compound; symmetry; system; method; remark; result
ZrLu2O5; Cmcm, No. 63; nitrogen substitutional on oxygen (N_O), in the growth regime where the defect forms most readily; ML-r2SCAN with HSE06 band edges; further charges may be stable; ΔH_f (E_F = E_VBM + E_g/2) 1.46 eV
P21/c Sr2B2O5(001) on Pnma Cd2GeAs4(001); -; -; ML-r2SCAN+rVV10 with HSE06 band edges; -; valence band offset of Sr2B2O5 with respect to Cd2GeAs4 -2.84 eV